Machine-learning estimates, not calculations

Calculations on the nearest-neighbour configuration of La occupying one Zr site and substitutional Zr on the Hf site in Hf0.5Zr0.5O2 in hafnia's polar orthorhombic form, with Hf and Zr in alternate (001) planes with ML-predicted HSE06 yield an energy released by the reaction La_Zr(+1) + Zr_Hf(0) → La_Zr–Zr_Hf(+1) of 0.2 eV.
With ML-HSE06, we obtain for As on the N sublattice and a single Mg atom replacing B on neighbouring sites in cubic BN a charge-conserving binding energy for As_N(+1) + Mg_B(0) → As_N–Mg_B(+1) of 2.26 eV.
With ML-HSE06, we obtain for a nearest-neighbor pair of substitutional Ta on the Hf sublattice and Ag in place of one Hf atom in monoclinic HfO2 (space group P21/c) (remark: shallow levels aren't counted) a (+1/0) level measured from the valence band maximum of 0.69 eV.
With ML-predicted HSE06, we obtain for a nearest-neighbor pair of interstitial Cu and Ti in place of one Si atom in 4H-SiC an energy released by the reaction Ti_Si(0) + Cu_i(0) → Ti_Si–Cu_i(0) of 0.92 eV.
Calculations on the Zr monovacancy and a single Cu interstitial side by side in ZrSiO4 (space group I41/amd) with surrogate HSE06 (remark: shallow levels aren't counted) yield a transition level above valence band (+2/+1) of 0.45 eV.
Calculations on Ru(i)(+2) in BeO (wurtzite) with ML-predicted r2SCAN yield a long-range migration barrier of 2.23 eV.
With ML-predicted HSE06, we obtain for the Li_i defect adjacent to Cd occupying one Ge site in SiGe, ordered as zinc blende (the real alloy is random) a binding energy with pair and constituents neutral of 1.56 eV.
Calculations on C on the O sublattice adjacent to N on the O sublattice in hexagonal La2O3 with ML-predicted HSE06 (remark: shallow levels aren't counted) yield a charge transition level (+1/-1) below the conduction band minimum of 1.76 eV.
Calculations on the first-neighbour pair formed by an extra Ga atom between lattice sites and the Cu_i defect in wurtzite GaN (space group P63mc) with ML-HSE06 (remark: shallow levels aren't counted) yield a +2/0 thermodynamic level (from VBM) of 2.7 eV.
With ML-predicted HSE06, we obtain for the Si_As-Sr_Ga pair in zinc-blende GaAs (remark: shallow levels aren't counted) a transition level for 0/-1 relative to the VBM of 0.48 eV.
With ML-estimated HSE06, we obtain for the first-neighbour pair formed by substitutional In on the Ti site and O on the Ti sublattice in rutile TiO2 a fixed-charge binding energy (q = -1) of 0.27 eV.
Calculations on I(i)(-1) in Y3Al5O12 (space group Ia-3d) (garnet) with ML-r2SCAN yield a rate-limiting migration barrier of 0.98 eV.